A fitted model's guesses (not simulated directly)

rhombohedral CdTi4S8 (space group R-3m) by ML-r²SCAN+rVV10 -> E_f -1.42 eV per atom
monoclinic CuZr32Te31 (space group Cm) by ML-DFT (r2SCAN) -> E_f -0.97 eV per atom